Neural-network predictions for real and hypothetical materials (not calculations).

ML-HSE06 with spin–orbit coupling run on InxAl1−xAs (x = 0.625)/InxAl1−xAs (x = 0.4375) interface, coherently strained to (001)-oriented GaAs (remark: this method failed a lab check) finished: VBM of the first layer relative to the second layer = 0.18 eV
ML-HSE06 on a learned potential's paths run on VFe2GeO7 (space group P3, No. 143), iron vacancy (Vac_{Fe}) diffusion, ion charge: 3, path: the easiest finished: migration energy barrier = 1.47 eV
ML-r2SCAN meta-GGA run on amorphous Si53Al34Sr13 oxynitride with 24% N (remark: a learned potential made the glass) finished: ΔE_f = -2.56 eV per atom
ML-r2SCAN meta-GGA run on B2O3NH3 (space group P1, No. 1) finished: ε_s = 5.02
ML-r2SCAN with HSE06's shift run on amorphous Ti51Ta37Al12 oxide (remark: a learned potential made the glass; this method failed a lab check) finished: estimated E_Tauc = 4.23 eV
ML-HSE06 hybrid DFT run on NaYMnWO6 (space group P21), (10-1) surface, from the bulk band edges finished: ionization potential (IP) = 5.90 eV
ML-r2SCAN meta-GGA run on zirconium diarsenide (ZrAs2) (space group Pnma, No. 62) finished: intrinsic resistivity at 300 K = 51 μΩ·cm
ML-r2SCAN+rVV10 with HSE06 band edges run on I4/mcm Ir3Si(101) on P3121 AlPO4(0001) (remark: this method failed a lab check) finished: barrier height Φ_Bn = 3.68 eV